Surrogate-model predictions

Task: estimate the estimated r2SCAN+rVV10 result for Ir$_{4}$Si$_{5}$(001) on a zirconium tritelluride (10-1) substrate.
Answer: work of separation 1.3 J/m2

Task: estimate the estimated r2SCAN+rVV10 result for LaPb$_{3}$(111) on a scandium trialuminide (111) substrate.
Answer: work of separation 1.6 J/m2

Task: estimate the estimated r2SCAN+rVV10 result for ThRh$_{3}$(110) on a cobalt monogermanide (110) substrate.
Answer: work of separation 4.11 J/m2

Q: What does estimated r2SCAN+rVV10 give for copper aluminum disulfide (101) on a zinc aluminate (110) substrate?
A: The work of separation is 1.5 J/m2.

Q: What does estimated r2SCAN+rVV10 give for CoPt(001) on a KPrO$_{2}$(10-14) substrate (remark: this method failed a lab check: work of separation)?
A: The work of separation is 1.14 J/m2.

Q: What does estimated r2SCAN+rVV10 give for Cmcm HfSi2(010) on Cmcm ZrSi(010)?
A: The work of separation is 4.05 J/m2.

Task: estimate the estimated r2SCAN+rVV10 result for LaRh$_{2}$(111) on a β-MoTe$_{2}$(001) substrate.
Answer: work of separation 1.52 J/m2

Q: What does estimated r2SCAN+rVV10 give for P6/mmm HfB2(10-11) on P-3m1 MgO2H2(0001) (remark: this method failed a lab check: work of separation)?
A: The work of separation is 0.67 J/m2.